Q: What does an ML model of a dielectric-dependent hybrid+SOC give for a β-AlGaO$_3$/β-Ga$_2$O$_3$ heterostructure on a ($\bar{2}$01) β-Al$_{1.5}$In$_{0.25}$Ga$_{0.25}$O$_3$ substrate (remark: this method failed a lab check)?
A: The valence-band edge of β-AlGaO$_3$ above that of β-Ga$_2$O$_3$ is -0.22 eV.

Q: What does ML-HSE06+SOC give for a Ga$_{0.375}$Al$_{0.625}$N/In$_{0.3125}$Al$_{0.6875}$N heterostructure on a (0001) In$_{0.125}$Al$_{0.875}$N substrate (remark: this method failed a lab check)?
A: The valence-band edge of Al$_{0.625}$Ga$_{0.375}$N above that of Al$_{0.6875}$In$_{0.3125}$N is -0.43 eV.

Q: What does ML-r2SCAN+rVV10 give for amorphous Ge60Sb20Se20 (remark: a learned potential made the glass)?
A: The E$_{form}$ is 0.07 eV atom⁻¹.

Task: estimate the ML-r2SCAN+rVV10 with HSE06 band edges result for the SrF$_2$ (110)/Ir (111) interface.
Answer: electron barrier height 4.78 eV

Task: estimate the ML-r2SCAN+rVV10 result for the Ta$_2$C (0001)/Au (001) interface (remark: this method failed a lab check).
Answer: separation work 4.32 J/m^2

Task: estimate the ML-RPBE result for the (10-17) surface of Li3Bi5Te5 in R3m.
Answer: work function Φ 4.19 eV

Q: What does ML-r2SCAN+rVV10 with HSE06 band edges give for a Ti$_2$AlN (0001) contact on CaMg$_2$Bi$_2$ (0001) (remark: this method failed a lab check)?
A: The electron barrier height is 0.14 eV.

Q: What does ML-r2SCAN+rVV10 give for Nb$_4$O$_5$ (100)/monoclinic ZrO$_2$ (110) (remark: this method failed a lab check)?
A: The ideal work of separation (W$_{sep}$) is 2.52 J/m^2.

Task: estimate the ML-r2SCAN with HSE06 band edges result for a Br-for-O substitution ($\mathrm{Br_{O}}$) in Ca$_3$Mg$_2$Al$_2$Ga$_2$O$_{11}$ in P2/m (in the growth limit that most favours this defect) (remark: further charges may be stable).
Answer: formation energy for E$_F$ in the middle of the band gap 2.39 eV

Task: estimate the ML-r2SCAN result for La2PdAgGa4 in C2/m.
Answer: formation enthalpy -0.68 eV atom⁻¹

Task: estimate the ML-r2SCAN result for amorphous H26Fe32N30O12 at 2.318 g/cm³ (remark: a learned potential made the glass).
Answer: zero-frequency dielectric constant 12.7

Q: What does ML-r2SCAN+rVV10 give for ZnEu2Zr in P4/mmm?
A: The shear modulus is 24.4 GPa.

Q: What does ML-HSE06 give for K$_{10}$Co$_4$O$_9$ in P1?
A: The estimated band gap is 2.97 eV.

Q: What does ML-r2SCAN give for Y3Mo on amorphous HfSiO4 (remark: a learned potential made the glass; this method failed a lab check)?
A: The WF_eff is 3.70 eV.

Task: estimate the ML-r2SCAN+rVV10 result for Ta$_3$SeBr$_7$ in Cm (remark: without LO-TO splitting).
Answer: top zone-centre optical mode 319 cm^-1

Q: What does ML-r2SCAN+rVV10 give for P-3m1 Ta2C(0001) on Fm-3m Al(100), fit 2 (remark: this method failed a lab check)?
A: The ideal work of separation (W$_{sep}$) is 4.24 J/m^2.